Approximate values from a learned model (not calculations)

- a-SiO₂/a-HfO₂ heterostructure with a ternary oxide interlayer of 50 cation% Ra and 50 cation% Ce: ML-r²SCAN (remark: a learned potential made the glass; this method failed a lab check; the HfO2 is largely crystalline) threshold shift -0.743 V
- amorphous SiO2/HfO2 with an oxide layer of 50% Ga and 50% Mo: ML-r²SCAN (remark: a learned potential made the glass; this method failed a lab check; the HfO2 is largely crystalline) threshold shift -0.018 V
- amorphous SiO₂/HfO₂ interface with 10.9×10¹⁴ cations per cm² (50% Ag, 50% Lu) added as an oxide layer: ML-r²SCAN (remark: a learned potential made the glass; this method failed a lab check; the HfO2 is largely crystalline) threshold shift -0.804 V
- a-SiO₂/a-HfO₂ heterostructure with a ternary oxide interlayer of 75 cation% Ce and 25 cation% Sr: ML-r²SCAN (remark: a learned potential made the glass; this method failed a lab check; the HfO2 is largely crystalline) threshold shift -0.592 V
- a-SiO₂/a-HfO₂ heterostructure with a ternary oxide interlayer of 75 cation% Rb and 25 cation% Li: ML-r²SCAN (remark: a learned potential made the glass; this method failed a lab check; the HfO2 is largely crystalline) threshold shift -1.983 V
- a-SiO₂/a-HfO₂ heterostructure with a ternary oxide interlayer of 75 cation% Ga and 25 cation% La: ML-r²SCAN (remark: a learned potential made the glass; this method failed a lab check; the HfO2 is largely crystalline) threshold shift -0.154 V
- a-SiO₂/a-HfO₂ heterostructure with a ternary oxide interlayer of 75 cation% V and 25 cation% Rb: ML-r²SCAN (remark: a learned potential made the glass; this method failed a lab check; the HfO2 is largely crystalline) threshold shift -0.885 V
- amorphous SiO2/HfO2 with an oxide layer of Th: ML-r²SCAN (remark: a learned potential made the glass; this method failed a lab check; the HfO2 is largely crystalline) threshold shift -0.413 V